Properties predicted by machine learning (not calculations).

Crystal; Symmetry; Functional; κ_L,min [W/(m·K)]
Ti₂SeO₃(AsO₄); P31c; ML-r2SCAN+U; 1.11
C₄H₆Cu₆S₃; C2/c; ML-r2SCAN+rVV10; 0.89
RbNa2SrAgRuO7; P1; ML-DFT (r2SCAN); 0.823
Zr₉NbO₂₀; P1; ML-r2SCAN+U; 1.61